Predictions of a model fitted to DFT (not first-principles results):

Calculations on non-crystalline (SiO2)0.817(B2O3)0.071(La2O3)0.059(Al2O3)0.053 with ML-r²SCAN (remark: a learned potential made the glass) yield a static relative permittivity ε_r of 5.59.
Calculations on the (001) surface of ScIn5S4 (space group P2/m) with ML-r²SCAN+rVV10 yield a work function of 4.04 eV.
Calculations on Sc at the Sr position in Sr2ZnSe3 (space group No. 62) (in the growth environment that most promotes this defect) with ML-r²SCAN with HSE06 band edges (remark: further charges may be stable) yield a formation energy ΔE_f with the Fermi level at the center of the bandgap of 0.53 eV.
Calculations on interstitial Ra in RaAl2O4 (space group P63) (in the growth that favours it most) with ML-r²SCAN with HSE06 band edges (remark: further charges may be stable) yield a formation energy ΔE_f with the Fermi level at the center of the bandgap of -0.56 eV.
With ML-r²SCAN, we obtain for Pt with Bi in solid solution (500 K) a ΔG_seg at grain boundaries of -0.73 eV.
With ML-r²SCAN+rVV10, we obtain for Cs4Sc6Ru3Au18N (space group No. 2) an estimated electronic band gap of 0.00 eV.
Calculations on non-crystalline (La2O3)0.361(TiO2)0.435(SiO2)0.204 with an ML model of a learned potential yield a dens. of 5.20 g/cm³.
With ML-r²SCAN, we obtain for Pd2Au3 (space group C2/m) an ω_p of 5.99 eV.
Calculations on a film of Pt3Sn(111) on Pb-terminated PbTiO3(100) (tetragonal perovskite type) with ML-r²SCAN+rVV10 with HSE06 band edges yield a Schottky barrier to the conduction band of 1.79 eV.
With ML-r²SCAN+rVV10, we obtain for Pd2VTe3 (space group No. 11) a bulk modulus of 36.8 GPa.
Calculations on C2/m TaAs2(20-1) on I-42d AgGaS2(101) with ML-r²SCAN+rVV10 with HSE06 band edges (remark: this method failed a lab check) yield a Schottky barrier to the conduction band of 1.05 eV.
With ML-r²SCAN+rVV10, we obtain for Rb3ScSb2 (space group No. 72) a ΔE_f of -0.76 eV atom⁻¹.
With ML-r²SCAN, we obtain for TiAl3 (space group No. 204) a direction-averaged coefficient of linear thermal expansion (CLTE) at 300 K of 10.6 ppm/°C.
Calculations on Sc6Zr2S9 (space group No. 162) with ML-r²SCAN+rVV10 yield a bulk modulus of 99 GPa.
With ML-r²SCAN, we obtain for CaScIn2 (space group No. 123) a room-temperature resistivity of 20.2 uOhm cm.
With ML-r²SCAN, we obtain for non-crystalline (La2O3)0.46(SiO2)0.467(MgO)0.073 (remark: a learned potential made the glass) a ΔE_form of -3.46 eV atom⁻¹.